These calculated values have been blurred a little, so none is exact

| formula | symmetry | system | theory | remark | result |
|---|---|---|---|---|---|
| low quartz (silicon(IV) oxide) | - | N_O–N_O | approximate HSE | the host may rearrange around N_O–N_O(+3); N_O–N_O(+3) may not be converged | binding energy (positive if they attract) (N_O(+1) + N_O(+1) + h⁺ → N_O–N_O(+3)) 2.73 eV |
| 4H-SiC | P63mc | Ge on Si's site next to Ti on Si's site | approximate HSE | - | binding energy (positive if they attract) (Ge_Si(0) + Ti_Si(-1) → Ge_Si–Ti_Si(-1)) -0.67 eV |
| elemental silicon | - | Te_Si–V_Si | approximate HSE | - | binding energy (positive if they attract) (between neutral defects) 2.67 eV |
| monoclinic zirconium(IV) oxide | - | N_O–F_i | approximate HSE | N_O–F_i(+6) can rearrange into a lower defect; the host may rearrange around N_O–F_i(+6); N_O–F_i(+6) may not be converged; N_O–F_i can rearrange into a lower defect; F_i(+1) can rearrange into a lower defect; F_i can rearrange into a lower defect | binding energy (positive if they attract) (Fermi level at the host's own trapped hole's level) 1.58 eV |
| ferroelectric orthorhombic hafnium(IV) oxide | - | C_O–F_O | approximate HSE | - | binding energy (positive if they attract) (C_O(+1) + F_O(+1) → C_O–F_O(+2)) 0.03 eV |
| β-Ga2O3 | C2/m | Mg on Ga's site next to a vacancy of Ga | approximate HSE | Mg_Ga–v_Ga(-4) may not be converged; Mg_Ga–v_Ga can rearrange into a lower defect; v_Ga can rearrange into a lower defect | binding energy (positive if they attract) (Mg_Ga(-1) + v_Ga(-3) → Mg_Ga–v_Ga(-4)) -0.64 eV |
| carbon | Fd-3m | Al_C–S_C | approximate HSE | - | binding energy (positive if they attract) (Al_C(-1) + S_C(+2) → Al_C–S_C(+1)) 2.4 eV |
| HfZrO4 | Pc | Ga on Hf's site next to La on Zr's site, an ordered alloy | approximate HSE | some electrons of Ga_Hf–La_Zr(-4) may be the host's own; the host may rearrange around Ga_Hf–La_Zr(-4); some electrons of Ga_Hf(-3) may be the host's own; the host may rearrange around Ga_Hf(-3) | binding energy (positive if they attract) (Fermi level at the conduction band's bottom) -0.22 eV |